ML estimates for possibly hypothetical materials (not calculations)

K2(NO3)(N3) [Pca21], K on N's site by ML-DD-RSH-CAM (remark: further charges may be stable) => transition level above valence band (+1/0) 2.95 eV
copper vanadium sulfide (Cu3VS4) [P-43m, no. 215], H interstitial (H_{i}) by ML-DFT-HSE06 (remark: further charges may be stable) => transition level above valence band (+1/0) 0.47 eV
potassium cadmium antimonide (KCdSb) [P4/nmm, no. 129], Ba on the K site (BaK) by ML-r2SCAN+rVV10 with HSE06 band edges (remark: further charges may be stable) => transition level above valence band (+1/0) 0.32 eV
MgZn3Se4 [I-42m], Hf on Zn's site by ML-r2SCAN with HSE06 band edges (remark: further charges may be stable) => transition level above valence band (+1/0) 2.43 eV
barium magnesium tungsten oxide (Ba2MgWO6) [Fm-3m, no. 225], Cs on the Ba site (CsBa) by ML-DFT-HSE06 (remark: further charges may be stable) => transition level above valence band (+1/0) 0.47 eV
BaBiSbO6 [P-31c, no. 163], N on the O site (NO) by ML-DFT-HSE06 (remark: further charges may be stable) => transition level above valence band (+1/0) 1.95 eV
Ba3P2As4 [C2/c], Sn on As's site by ML-DFT-HSE06 (remark: further charges may be stable) => transition level above valence band (+1/0) 0.25 eV
Y3CuO6 [P-1], Mg on Cu's site by ML-DFT-HSE06 (remark: further charges may be stable) => transition level above valence band (+1/0) 0.40 eV